compound, symmetry, functional, predicted electronic band gap [eV]
LaCuTeSe, "P3m1, no. 156", ML-r2SCAN+rVV10, 1.3